Crystal  Space group  Functional  Remark  Result
Na2SrTi2O6  Fdd2  ML-DD-r2SCANH with spin-orbit coupling  -  predicted Eg 5.26 eV
UNi4O8(310)  C2/c  ML-r2SCAN  -  ionization energy 5.63 eV
AlGaAs2 (110) contacted by VB  -  ML-r2SCAN  -  interface energy 2.14 J/m²
amorphous (HfO2)0.479(Lu2O3)0.227(PbO)0.294  -  ML-r2SCAN  a learned potential made the glass  ε(0) 19.1